Estimated by a model fitted to DFT

Within ML-predicted HSE06, a vacancy of Hf next to interstitial Li in HfO2 in Pca21 (remark: shallow levels aren't counted) is found to have a position of the +1/0 level above the VBM of 1.44 eV.
A N vacancy beside S at a N site in orthorhombic Si2N2O was studied in ML-estimated HSE06, where its binding energy (positive if they attract) (S_N(+1) + v_N(0) → S_N–v_N(+1)) equals 0.47 eV.
A complex of one C atom in place of a host N atom and an extra F atom between lattice sites at nearest-neighbour separation in wurtzite GaN was studied in ML-predicted HSE06 (remark: shallow levels aren't counted), where its thermodynamic charge transition level (+4/+2) from the valence band equals 0.36 eV.
Within ML-estimated HSE06, C on Ga's site next to N on O's site in β-Ga2O3 is found to have an energy released by the reaction C_Ga(+1) + N_O(+3) → C_Ga–N_O(+4) of 1.48 eV.